A fitted model's guesses for known or invented materials (not simulated directly):

amorphous Co57Ge43 oxide by ML-r2SCAN (remark: a learned potential made the glass) → dielectric constant κ (static) 10.0
LaPt2 on BeTe(001) by ML-r²SCAN with HSE06 band edges (remark: this method failed a lab check) → barrier height Φ$_{Bn}$ 1.55 eV